Compound	Space group	Theory	Remark	Result
amorphous lanthanum silicon tantalum oxide (La$_{0.54}$Si$_{0.36}$Ta$_{0.1}$O$_{1.78}$)	-	ML-r²SCAN+rVV10	a learned potential made the glass	formation energy -3.47 eV atom⁻¹
Rh$_3$InBi$_2$	#191	ML-r²SCAN+rVV10	-	predicted E$_g$ 0.00 eV